Learned estimates of DFT results for materials that may not exist

When Pm on Li's site in Li2CN2 in I4/mmm (in the growth that favours it most) is calculated with ML-r2SCAN with HSE06 band edges (remark: further charges may be stable), the midgap formation energy is 3.66 eV.
When the Ta5B6/6H-SiC(0001) metal-semiconductor junction is calculated with ML-r2SCAN with HSE06 band edges (remark: this method failed a lab check), the n-type Schottky barrier height is 0.79 eV.
We ran ML-r2SCAN+rVV10 with HSE06 band edges on monolayer SnO on In(101) (remark: this method failed a lab check) and found that its n-type Schottky barrier height is 1.57 eV.
We ran ML-r²SCAN on the (001) face of monoclinic BaIKRbSe3Y in #11 and found that its valence band maximum below the vacuum level is 3.55 eV.
When tetragonal CdGeAs2(100) deposited on orthorhombic Ca2SnO4(010) is calculated with ML-r2SCAN+rVV10 with HSE06 band edges, the valence band discontinuity ΔEv (positive if higher in CdGeAs2) is 2.87 eV.
When orthorhombic Al2GaNaO5 in #33 is calculated with ML-r²SCAN (remark: without LO-TO splitting), the ω_max(Γ) is 931 cm⁻¹.
When the (105) surface of YPd4Cu6Au2 in Immm is calculated with ML-r²SCAN, the OOH adsorption energy using the regularized-restored SCAN (r²SCAN) functional is 2.49 eV.
We ran ML-r2SCAN+rVV10 with HSE06 band edges on monolayer MoSSe (S side down) on Zr(0001) (remark: this method failed a lab check) and found that its n-type Schottky barrier height is 0.74 eV.
When the InN/InAlN (In content 18.75%) interface (substrate: AlN(0001)) is calculated with ML-HSE06 + SOC (remark: this method failed a lab check), the valence band discontinuity ΔEv (positive if higher in InN) is 1.16 eV.
We ran ML-HSE06 on rhombohedral F6MoRb in #148 and found that its ε_inf is 2.13.
We ran ML-r2SCAN+U on tetragonal K2MnS7V2 in #113 (remark: without LO-TO splitting) and found that its ω_max(Γ) is 508 cm⁻¹.
We ran ML-r2SCAN+rVV10 on Ta₂O₅/La₂O₃-doped ZrO₂ glass (10.5 mol% Ta₂O₅ and 6.4 mol% La₂O₃) (remark: a learned potential made the glass) and found that its volumetric mass density is 6.16 g cm⁻³.
We ran ML-r²SCAN on Co2VTi in P4/mmm and found that its bulk modulus B0 is 182 GPa.
When F vacancy diffusion in rhombohedral CuF6Ge in #148 (ion charge: -1, path: the easiest) is calculated with ML-r2SCAN+U on a learned potential's paths, the migration energy is 0.53 eV.
We ran ML-r²SCAN on amorphous SiO2/HfO2 with an oxide layer of 50% Dy and 50% Po (remark: a learned potential made the glass; this method failed a lab check; the HfO2 is largely crystalline) and found that its Vth change is -0.721 V.
When the (100) face of triclinic AsO5SnV in #2 (from the bulk band edges) is calculated with ML-HSE06, the valence band maximum below the vacuum level is 5.40 eV.
When tetragonal Ag3S4Sb in #121 is calculated with ML-HSE06, the ε_inf is 6.94.
When amorphous arsenic-selenium-sulfur (54 at.% As, 31 at.% Se and 15 at.% S) is calculated with ML-r2SCAN+D3 (remark: a learned potential made the glass), the energy of formation is 0.01 eV/atom.
We ran ML-r2SCAN+rVV10 on amorphous Hf17.7Ge10Zr5.7O66.7 (remark: a learned potential made the glass) and found that its volumetric mass density is 7.20 g cm⁻³.
We ran ML-r²SCAN on the TaSi2/CdS(000-1) metal-semiconductor junction and found that its specific interface energy γi is 1.41 J m-2.
We ran ML-r²SCAN on a dilute Si solute in Cu in Fm-3m and found that its E_sol relative to the pure solute element is -0.22 eV.
We ran ML-r²SCAN on rhombohedral CaGa4O8Zn in #160 and found that its hole mass is 4.5 m_e.
We ran ML-r2SCAN+rVV10 on amorphous Al12.4Zr12Hf11O64.6 (remark: a learned potential made the glass) and found that its formation energy E_f is -3.54 eV/atom.
When the (111) surface of CaCu2BiSb in P4/nmm is calculated with ML-r²SCAN, the r²SCAN ΔE_ads(H) is -0.04 eV.
When monoclinic Ca4O12SnTi3 in #9 is calculated with ML-r2SCANh, the ε_inf is 4.57.
When ZrO2 with a Si3Ir overlayer is calculated with ML-r²SCAN (remark: a learned potential made the glass), the work per unit area to separate the interface without relaxation is 2.20 J m-2.
We ran ML-HSE06 on amorphous Si68Mg32 oxynitride with 9% N (remark: a learned potential made the glass) and found that its predicted energy gap including band tails is 4.81 eV.
When amorphous Nb19.8Zr10.2O70 is calculated with ML-r2SCAN+rVV10 (remark: a learned potential made the glass), the Young's modulus E is 88 GPa.
When the (10-11) surface of InAlN2 in R-3m is calculated with ML-r²SCAN, the valence band maximum below the vacuum level is 4.82 eV.
When Sc2TiFe2Ru in P-3m1 is calculated with ML-r2SCAN+rVV10, the formation energy is -0.22 eV/atom.
When SiO2 with a BiNb overlayer is calculated with ML-r²SCAN (remark: a learned potential made the glass; this method failed a lab check), the effective workfunction Φ_eff is 4.17 eV.
When orthorhombic O8STa2 in #62 is calculated with ML-r2SCAN+rVV10, the hole mass is 4.0 m_e.